Crystal; Symmetry; Theory; Predicted gap slope with log volume [eV]
Ra8CaMn8Cl4O20; P2_1/m, monoclinic; ML-r2SCAN+U; 0.00
Na3Ag2SnF15; P1, triclinic; ML-r2SCAN; 0.38
Cd4Se3S; P-43m, cubic; ML-r2SCAN; -2.37
CaTiMo(PO4)3; P4/n, tetragonal; ML-r2SCAN+U; -0.13
Mg2P2Te6; C2/m, monoclinic; ML-r2SCAN+rVV10; 1.56
Mn3NbI8; Cc, monoclinic; ML-r2SCAN+U; 0.95
Ag2BaMgF6; P2_1/c, monoclinic; ML-r2SCAN; -0.02
HgMgS2; R3m, rhombohedral; ML-r2SCAN+rVV10; -2.04